ML-DFT (r2SCAN) gives RaPd4Pt intermetallic [Cmmm, no. 65] a Drude plasma energy ħΩ_p of 3.84 eV.
ML-DFT (r2SCAN) predicts that Ni4BeSi7 (nickel beryllium silicide) [P6_3, no. 173] has a Drude plasma energy ħΩ_p of 4.75 eV.
ML-DFT (r2SCAN) predicts that TbCaB6PC [P2_1/c, no. 14] has a Drude plasma energy ħΩ_p of 2.58 eV.
ML-DFT (r2SCAN) gives Pt2Zn2Ge3 (platinum zinc germanide) [Cmcm, no. 63] a Drude plasma energy ħΩ_p of 4.22 eV.
ML-DFT (r2SCAN) gives Ba2ZnGe (barium zinc germanide) [Ibam, no. 72] a Drude plasma energy ħΩ_p of 1.04 eV.
ML-DFT (r2SCAN) predicts that Mo12CrSi23 (molybdenum chromium silicide) [P-62m, no. 189] has a Drude plasma energy ħΩ_p of 1.73 eV.
ML-r2SCAN+rVV10 gives SrRh4Bi12 intermetallic [Im-3, no. 204] a Drude plasma energy ħΩ_p of 2.48 eV.
ML-r2SCAN+rVV10 predicts that TlLa6Te8 [Fm-3m] has a Drude plasma energy ħΩ_p of 2.37 eV.